## Ta4Fe5SiAu2N2 [R-3m]
ML-r²SCAN results
plasma frequency: 1.84 eV

## PrEuTiO4 [P4/nmm]
ML-r²SCAN+U results
plasma frequency: 0.86 eV

## Cu6MgSn [P-6m2]
ML-r²SCAN results
plasma frequency: 6.91 eV

## HfTiZn4 [Pmmm]
ML-r²SCAN results
plasma frequency: 3.93 eV

## Cu2B4Sb4PdAu [P21/c]
ML-r²SCAN results
plasma frequency: 3.24 eV

## HfRuP [Pnma]
ML-r²SCAN results
plasma frequency: 2.92 eV

## Ga18Ag2Ir8Pd [I4/mmm]
ML-r²SCAN results
plasma frequency: 4.11 eV

## YSc3TaC2N4 [Cm]
ML-r²SCAN results
plasma frequency: 3.20 eV

## 6H-Ba3InIr2O9
ML-r²SCAN results
plasma frequency: 0.63 eV

## Ba3Sm2Mn8Co16Rh [P3121]
ML-r²SCAN results
plasma frequency: 2.17 eV

## ScFeNi4Ga2 [P4/mmm]
ML-r²SCAN results
plasma frequency: 4.04 eV

## CeCoSi3 [I4mm]
ML-r²SCAN results
plasma frequency: 2.66 eV